GaAgWS3O (R3m)
functional: ML-r²SCAN and r²SCAN+rVV10
refractive index: 2.71

ZnCO3 (R3c)
functional: ML-HSE06
refractive index: 1.76

Ag5(AsS4)Te (P4/nmm)
functional: ML-HSE06
refractive index: 2.79

MgMo3O6(PO4)2 (P-42m)
functional: ML-r²SCAN+U and HSE06
refractive index: 1.90

Pr3Gd9Al4O24 (C2/c)
functional: ML-r²SCAN
refractive index: 2.03

K3ScVBi3O10 (P2/c)
functional: ML-HSE06
refractive index: 2.03

Sr2CdWO6 (I4/mmm)
functional: ML-r²SCAN and HSE06
refractive index: 2.02

Rb4K2CuSi2O8 (P4_2/mnm)
functional: ML-r²SCAN and HSE06
refractive index: 1.600

Bi4Mo4Au2O17 (P1)
functional: ML-HSE06
refractive index: 2.37

K3NaMo2O8 (C2/c)
functional: ML-r²SCAN
refractive index: 1.638

Sr6LaY(BO3)6 (R-3)
functional: ML-r²SCAN
refractive index: 1.75

BaTa2O6 (P21/c)
functional: ML-r²SCAN
refractive index: 2.12